Machine-learning estimates, not calculations

{"formula": "cubic BN (100)/AgInSe2 (110)", "xc": "ML-r2SCAN+rVV10", "work of separation [J/m²]": 1.03}
{"formula": "Hf (10-10)/hexagonal NbN (10-10)", "xc": "ML-r2SCAN+rVV10", "work of separation [J/m²]": 3.84}
{"formula": "Na (110)/SrAl4O7 (100)", "xc": "ML-r2SCAN+rVV10", "remark": "this method failed a lab check: work of separation", "work of separation [J/m²]": 0.67}
{"formula": "cubic PbTiO3 (100)/KZnF3 (110)", "xc": "ML-r2SCAN+rVV10", "work of separation [J/m²]": 1.17}
{"formula": "Pmmn Cu3Al(100) on R-3m Ca2PI(0001)", "xc": "ML-r2SCAN+rVV10", "remark": "this method failed a lab check: work of separation", "work of separation [J/m²]": 0.22}
{"formula": "OsP2 (101)/Ba3P4 (110)", "xc": "ML-r2SCAN+rVV10", "work of separation [J/m²]": 1.3}
{"formula": "CuZn (110) in contact with scheelite-type CaMoO4 (112)", "xc": "ML-r2SCAN+rVV10", "remark": "this method failed a lab check: a work of adhesion's change between two substrates", "work of separation [J/m²]": 0.52}
{"formula": "Al (111) in contact with Sn-terminated orthorhombic perovskite-type CaSnO3 (010)", "xc": "ML-r2SCAN+rVV10", "remark": "this method failed a lab check: a work of adhesion's change between two substrates", "work of separation [J/m²]": 2.41}
{"formula": "Cu3Sn (001)/fcc Co (111)", "xc": "ML-r2SCAN+rVV10", "work of separation [J/m²]": 3.03}
{"formula": "ZrRu (100)/YMg (100)", "xc": "ML-r2SCAN+rVV10", "work of separation [J/m²]": 3.77}
{"formula": "Ag (110)/ScNi2 (111)", "xc": "ML-r2SCAN+rVV10", "work of separation [J/m²]": 2.83}
{"formula": "P4/mmm MnPd(110) on P63/mmc Ru(10-11)", "xc": "ML-r2SCAN+rVV10", "work of separation [J/m²]": 4.14}